Estimated by a model fitted to DFT

Task: estimate the ML-predicted HSE06 result for the complex formed by a Pt atom occupying a C lattice site and a Mg atom occupying a Si lattice site in 4H-SiC [P6₃mc, No. 186].
Answer: binding energy (positive if they attract) (Mg_Si(-1) + Pt_C(+2) → Mg_Si–Pt_C(+1)) 3.09 eV

Task: estimate the ML-HSE06 result for the complex formed by an Y atom occupying a Hf lattice site and an I atom occupying an O lattice site in monoclinic HfO₂ [P2₁/c, No. 14].
Answer: binding energy (positive if they attract) (between neutral defects) 5.31 eV

Q: What does surrogate HSE06 give for the complex formed by a Zn atom occupying an Al lattice site and a K atom occupying an Al lattice site in α-Al₂O₃ [R3̄c, No. 167] (remark: shallow levels aren't counted)?
A: The transition level above valence band (+1/0) is 0.76 eV.